Within ML-r²SCAN, rhombohedral Ge6 Rh12 Sr1 (space group R-3m) is found to have a Poisson's ratio of 0.34.
monoclinic Cr7 F30 K2 Ni3 (space group Pm) was studied in ML-r²SCAN+U+rVV10, where its Poisson's ratio equals 0.22.
tetragonal In8 Mg1 Sr2 (space group P4/mmm) was studied in ML-r²SCAN, where its Poisson's ratio equals 0.28.
C11H13N5O6 (space group P-1) was studied in ML-r²SCAN+rVV10, where its Poisson's ratio equals 0.32.